A fitted model's guesses for materials that may not exist (not simulated directly)

## P21/c Ba2TiO4(10-1) on Fd-3m Ge(100), fit 4
ML-r2SCAN+rVV10 with HSE06 band edges results
barrier height for holes going from the film to the substrate: -3.85 eV